| Formula | Symmetry | System | Functional | Remark | Result |
|---|---|---|---|---|---|
| ZrGe7S16 | Immm | - | ML-hybrid DFT (HSE06) | - | static relative permittivity 12.1 |
| Sn(100) on IrO₂(101) | - | - | ML-r2SCAN+rVV10 | this method failed a lab check | interfacial work of separation 1.98 J/m^2 |
| TaON | P2₁/c | fluorine atom occupying an oxygen lattice site | ML-hybrid DFT (HSE06) | further charges may be stable | (+/0) thermodynamic transition level above the valence band edge 3.16 eV |
| La₂YCu₁₂As₄P₂(110) surface | P4₂/mnm | - | ML-DFT (r2SCAN) | - | surface formation energy 1.03 J/m^2 |
| Co₄AlS₈ (cobalt aluminum sulfide) | F-43m | - | ML-DFT (r2SCAN) | - | modulus of rigidity 30.8 GPa |
| Ba₀.₅Sr₀.₅Zr₀.₇₅Ti₀.₂₅O₃/PbSn₀.₅Zr₀.₅O₃ heterojunction (substrate: KTaO₃(001)) | - | - | an ML model of a dielectric-dependent hybrid + SOC | this method failed a lab check | conduction-band edge of the second layer above that of the first layer -0.50 eV |
| CaCr8Ga4 | P-4m2 | - | ML-DFT (r2SCAN) | - | modulus of rigidity 54 GPa |
| LaBiTe (lanthanum bismuth telluride) | P4/nmm | - | ML-PBEsol + SOC | - | electrical resistivity at 300 K 32.8 μΩ cm |